ML-r2SCAN+rVV10 and r2SCAN predicts that InMgAsS (R3m) has a piezoelectric voltage constant g33 maximized over crystal orientation of 38 mV m/N.
ML-r2SCAN gives TiTbSr2GeN5 (P1) a piezoelectric voltage constant g33 maximized over crystal orientation of 78 mV m/N.
ML-r2SCAN+rVV10 and r2SCAN predicts that Li3SmP2S8 (P21) has a piezoelectric voltage constant g33 maximized over crystal orientation of 62 mV m/N.
ML-r2SCAN gives Mg2ZrO4 (P4122) a piezoelectric voltage constant g33 maximized over crystal orientation of 0 mV m/N.
ML-r2SCAN gives Ga21In7Al4As32 (F-43m) a piezoelectric voltage constant g33 maximized over crystal orientation of 15 mV m/N.
ML-r2SCAN predicts that V4Y3AlO16 (C222) has a piezoelectric voltage constant g33 maximized over crystal orientation of 1 mV m/N.
ML-r2SCAN gives ordered Ba0.5Ca0.5O2 (C2) a piezoelectric voltage constant g33 maximized over crystal orientation of 18 mV m/N.
ML-r2SCAN predicts that AgBSe2 (I-42d) has a piezoelectric voltage constant g33 maximized over crystal orientation of 64 mV m/N.
ML-r2SCAN+rVV10 and r2SCAN gives GaMg2AgTe4 (I-42m) a piezoelectric voltage constant g33 maximized over crystal orientation of 32 mV m/N.
ML-PBEsol+U predicts that Fe3Ba2O9 (P21) has a piezoelectric voltage constant g33 maximized over crystal orientation of 38 mV m/N.
ML-r2SCAN gives MgSrBaN2 (I4mm) a piezoelectric voltage constant g33 maximized over crystal orientation of 55 mV m/N.
ML-r2SCAN+rVV10 and r2SCAN gives LuLaCa2O8 (Pna21) a piezoelectric voltage constant g33 maximized over crystal orientation of 15 mV m/N.
ML-r2SCAN predicts that InS3H3 (P212121) has a piezoelectric voltage constant g33 maximized over crystal orientation of 35 mV m/N.
ML-r2SCAN predicts that NaZnPO4 (Pna21) has a piezoelectric voltage constant g33 maximized over crystal orientation of 115 mV m/N.
ML-r2SCAN predicts that ZnBa2Ge2OSe6 (P-421m) has a piezoelectric voltage constant g33 maximized over crystal orientation of 42 mV m/N.
ML-r2SCAN gives CB4O7 (Pmn21) a piezoelectric voltage constant g33 maximized over crystal orientation of 30 mV m/N.